compound; space group; case; theory; remark; defect formation energy at the valence band maximum (q = -1) [eV]
monoclinic Sr2Ti3O8; No. 12; interstitial H atom, at the defect's most favorable μ limit; ML-r²SCAN with HSE06 band edges; further charges may be stable; 5.40
triclinic sodium metaphosphate (NaPO3); No. 2; F dopant on an O site, at the defect's most favorable μ limit; ML-r²SCAN with HSE06 band edges; further charges may be stable; 6.21